Machine-learning estimates, not calculations

## 3C-SiC [F-43m], migration of the Ti interstitial, 2+ charge state
surrogate DFT-r2SCAN results
migration barrier: 2.47 eV

## HfO2 [P21/c], Co migration by the interstitial mechanism, monoclinic, charge +3
ML-predicted DFT-HSE06 results
migration barrier: 3.74 eV

## zinc-blende InP [F-43m], diffusion of In-site Nb via In vacancies, 1- charge state
surrogate DFT-r2SCAN results
migration barrier: 1.81 eV

## bixbyite In2O3 [Ia-3], migration of the H interstitial, 1- charge state
ML-predicted DFT-HSE06 results
migration barrier: 1.4 eV